compound & symmetry & functional & mean electron effective mass [electron masses] \\
\hline
Sn$_2$CdO$_2$ICl & P$\bar{1}$, no. 2 & ML-r²SCAN+rVV10 & 0.6 \\
Y$_3$InS$_6$ & Cmc2$_1$, no. 36 & ML-r2SCAN meta-GGA & 1.0 \\